Machine-learning estimates, not calculations

An In-on-Al substitution adjacent to a Ca-on-Al substitution (In_{Al}–Ca_{Al}) in α-Al2O3 was studied in ML-HSE06, where its binding energy (positive if they attract) (Fermi level at the conduction band's bottom) equals -0.46 eV.
P on Si's site next to interstitial K in Si2N2O (Cmc21) was studied in surrogate HSE06 (remark: shallow levels aren't counted), where its transition level above valence band (0/-2) equals 5.18 eV.
Within surrogate HSE06, Ba_{i} diffusion in ordered zinc blende Si0.5Ge0.5 (doubly positive) is found to have a migration barrier of 1.59 eV.
Within ML-HSE06, As on C's site next to Bi on C's site in C (Fd-3m) (remark: shallow levels aren't counted) is found to have a transition level above valence band (+2/+1) of 1.86 eV.
A vanadium interstitial adjacent to a substitutional Zn dopant in Si was studied in surrogate HSE06, where its binding energy (positive if they attract) (Zn_Si(-1) + vanadium_i(+1) → Zn_Si–vanadium_i(0)) equals 1.96 eV.
A K interstitial adjacent to a Na-on-Hf substitution (K_{i}–Na_{Hf}) in monoclinic HfO2 (P21/c) was studied in ML-estimated HSE06 (remark: shallow levels aren't counted), where its transition level above valence band (0/-2) equals 1.42 eV.
Within estimated HSE06, As-vacancy-assisted migration of As-site I in AlAs (doubly negative) is found to have a migration barrier of 3.28 eV.
Pd on C's site next to interstitial H in 4H-SiC (P63mc) was studied in surrogate HSE06, where its binding energy (positive if they attract) (Fermi level at mid-gap) equals 1.52 eV.
Within surrogate HSE06, a N interstitial adjacent to a Ni-on-Ce substitution (N_{i}–Ni_{Ce}) in ceria (CeO2) (Fm-3m) is found to have a binding energy (positive if they attract) (between neutral defects) of 2.88 eV.
Ti_{i} diffusion in zinc blende BAs (doubly positive) was studied in ML-estimated r2SCAN, where its migration barrier equals 2.64 eV.
Within ML-estimated HSE06, a H interstitial adjacent to a Si-on-O substitution (H_{i}–Si_{O}) in monoclinic ZrO2 (P21/c) (remark: shallow levels aren't counted) is found to have a transition level above valence band (-1/-3) of 4.74 eV.
Ga on Sc's site next to Li on Sc's site in cubic Sc2O3 (Ia-3) was studied in ML-HSE06 (remark: shallow levels aren't counted), where its transition level above valence band (0/-2) equals 1.33 eV.